ML estimates for materials that may not exist (not first-principles results).

- Na2UO4 (sodium monouranate) in Fd-3m, neutral vacancy on the U sublattice, U-rich conditions: ML-DFT (r2SCAN) formation enthalpy 15.46 eV
- FeY2Ge2 in C2/m, neutral vacancy on the Y sublattice, Y-rich conditions: ML-DFT (r2SCAN) formation enthalpy 3.25 eV
- HfGe2O4 in P4_2/mbc, neutral vacancy on the Ge sublattice, Ge-rich conditions: ML-DFT (r2SCAN) formation enthalpy 2.47 eV
- PbV2P4O14 in P-1, neutral vacancy on the O sublattice, O-rich conditions: ML-r2SCAN+U formation enthalpy 4.51 eV